Machine-learning estimates, not calculations

We ran estimated r²SCAN+rVV10 on NbIr3 (111) on a La2O2Se (0001) substrate (remark: this method failed a lab check: work of separation) and found that its ideal work of separation is 1.64 J/m².
We ran estimated r²SCAN+rVV10 on the OsB2 (210) (ruthenium diboride structure)/Cd (0001) interface (remark: this method has passed no lab check, and failed one on pairs that react) and found that its ideal work of separation is 1.87 J/m².
We ran estimated r²SCAN+rVV10 on I4/m Ba2CaWO6(112) on Fm-3m AgBr(100) and found that its ideal work of separation is 0.76 J/m².
We ran estimated r²SCAN+rVV10 on Mo (111) on a LaRh2 (100) substrate and found that its ideal work of separation is 3.93 J/m².
We ran estimated r²SCAN+rVV10 on V3B4 (112) on a Mn2Au (110) substrate and found that its ideal work of separation is 3.38 J/m².
We ran estimated r²SCAN+rVV10 on VRh3 (111) on a Pr (0001) substrate and found that its ideal work of separation is 3.49 J/m².
We ran estimated r²SCAN+rVV10 on TiSi2 (021) (Cmcm) on a Co2MnSi (111) substrate and found that its ideal work of separation is 4.45 J/m².
We ran estimated r²SCAN+rVV10 on ilmenite-type CaSnO3 (01-12) on a hexagonal GaN (10-10) substrate and found that its ideal work of separation is 1.29 J/m².